A fitted model's guesses for real and hypothetical materials (not first-principles results):

compound & symmetry & case & theory & surface energy γ [J m⁻²] \\
\hline
(01-14) trigonal RbAu3S2 surface & P-3m1, No. 164 & - & ML-r2SCAN meta-GGA & 0.27 \\
(20-21) hexagonal W2CCu surface & P6_3/mmc, No. 194 & - & ML-r2SCAN meta-GGA & 2.52 \\
BeIn2O4 & Pnma & (001) surface & ML-r2SCAN meta-GGA & 1.27 \\
(001) tetragonal Mo4W5 surface & I4/mmm, No. 139 & - & ML-r2SCAN meta-GGA & 3.58 \\